Crystal, Symmetry, Functional, Interband ε2 (1.5 eV)
Al₃RuNb₁₂, Pmmm, ML-r²SCAN, 44
YAuGa, P3, ML-r²SCAN, 30
GaZrSi, Cmcm, ML-r²SCAN, 17
ScZnPtPd, R3m, ML-r²SCAN, 13
Ho2IrGe, P21/m, ML-r²SCAN, 23
Pd₂AgCu₆Sc₃, Pmmm, ML-r²SCAN, 17
Pb₂Se, R-3m, ML-r²SCAN+rVV10, 15
ScFe2Ba, P4/mmm, ML-r²SCAN, 18
Sc₂Pt, P-42₁m, ML-r²SCAN+rVV10, 23
InMg₃Sr₂, Fmmm, ML-r²SCAN, 17
Sr2Ga5Sn, Cmcm, ML-r²SCAN, 27
InZn₄Ba₂Si₃, P-4m2, ML-r²SCAN, 14
PdLa, P4₂/mnm, ML-r²SCAN, 19
Pt₄CaB, P6/mmm, ML-r²SCAN, 27
Ga₃Ag₂Y, C2/m, ML-r²SCAN, 31
LaCSn, Cc, ML-r²SCAN, 15